Calculated results with some random noise added

## SiGe, ordered as zinc blende (the real alloy is random), C on Si's site next to interstitial O
approximate HSE06 results
remark: C_Si–O_i(0) can rearrange into a lower defect; C_Si(0) can rearrange into a lower defect
binding energy associated with C_Si(0) + O_i(0) → C_Si–O_i(0): 0.68 eV

## baddeleyite-type HfO2, Sc on Hf's site next to Ta on Hf's site
approximate HSE06 results
+1/0 level below the conduction band minimum: 5.51 eV

## wurtzite BeO, F_O-V_Be complex
approximate HSE06 results
pair binding energy for a Fermi level at mid-gap: 2.88 eV

## tetragonal SrTiO3, vacant O site next to a vacancy on the Ti site
approximate HSE06 results
remark: sensitive to the host's soft mode; the perfect host can distort, which the reference lacks; the host may rearrange around v_O–v_Ti(0); the host may rearrange around v_Ti(0); v_Ti can rearrange into a lower defect
binding energy with pair and constituents neutral: 5.05 eV

## GaSb in F-43m, interstitial Zr diffusion, zinc-blende, charge +2, unpaired electrons: 2
approximate r2SCAN results
remark: If the spin changes on the way, to 0 unpaired electrons, the barrier in r2SCAN could be as low as 1.59 eV
migration barrier (in all three dimensions): 1.82 eV

## BN in P63/mmc, mobile interstitial Br in charge state +1, hexagonal
approximate HSE06 results
energy barrier for diffusion (excluding formation) (within the (0 0 1) plane): 0.24 eV

## 4H-SiC, F on C's site next to Sc on Si's site
approximate HSE06 results
energy of the +2/+1 transition below the conduction band bottom: 2.35 eV

## YOF, N interstitial with charge -3, rhombohedral
approximate r2SCAN results
remark: In r2SCAN a form with the displaced host atom further from the guest, or the host further rearranged, lies up to 0.5 eV below the lowest compact form; In r2SCAN the search met a form with two or more host atoms on other elements' sites, 1.3 eV under the path's top
activation energy for migration (within the (0 0 1) plane): 2.42 eV

## orthorhombic Si2N2O, nearest-neighbor pair of N on the O site and C at a N site
approximate HSE06 results
ε(-1/-2) measured down from the conduction band edge: 3.67 eV

## germanium, Sn replacing a Ge atom beside B in place of one Ge atom
approximate HSE06 results
binding energy (positive if they attract) (Fermi level at the conduction band's bottom): 0.3 eV

## GaAs in F-43m, interstitial K atom in the +1 charge state, zinc-blende
approximate HSE06 results
migration barrier (in all three dimensions): 1.33 eV

## diamond, missing C atom beside S in place of one C atom
approximate HSE06 results
binding energy for S_C(0) + v_C(-2) → S_C–v_C(-2): 9.89 eV

## GaN in P63mc, Cl interstitial, q = -1, wurtzite
approximate HSE06 results
migration barrier (within the (0 0 1) plane): 0.91 eV

## monoclinic ZrO2, V_O vacancy beside tantalum at a zirconium site
approximate HSE06 results
energy released by the reaction Ta_Zr(0) + v_O(0) → Ta_Zr–v_O(0): 0.58 eV

## crystalline InGaZnO4, with Ga and Zn ordered in rows, K interstitial carrying total charge +1
approximate r2SCAN results
remark: r2SCAN's barrier changed by -0.36 eV from the smaller supercell to the larger, so it may not be converged in the cell's size; In r2SCAN a form with the displaced host atom further from the guest, or the host further rearranged, lies up to 0.2 eV below the lowest compact form
energy barrier for diffusion (excluding formation) (along [0 1 0]): 1.11 eV

## cubic Sc2O3 in Ia-3, O vacancy
approximate HSE06 results
ε(+2/+1) referenced to the valence band edge: 3.51 eV